# ML estimates for materials that may not exist (not simulated directly)

Task: estimate the ML-r2SCAN+rVV10 result for Ce2TlBi2S2Cl9 in F-43m.
Answer: bulk modulus 29.9 GPa

Task: estimate the ML-DFT (PBEsol) result for TbMnSi in P4/nmm.
Answer: bulk modulus 98 GPa

Task: estimate the ML-r2SCAN meta-GGA result for V3GeC in Pnma.
Answer: bulk modulus 199 GPa

Task: estimate the ML-r2SCAN+rVV10 result for Ba3ScBi3 in P21/c.
Answer: bulk modulus 27.3 GPa